# Values estimated by a neural network for materials that may not exist

ML-r²SCAN+U predicts that Tb2MgTiO6 (terbium magnesium titanium oxide) [P21/c] has a formation enthalpy of -3.66 eV atom⁻¹.
ML-r²SCAN+rVV10 with HSE06 band edges gives the point defect Si_Ga in InGa2Sb3 (indium gallium antimonide) [Cc] (remark: further charges may be stable) a (0/+1) charge transition level above the VBM of 0.66 eV.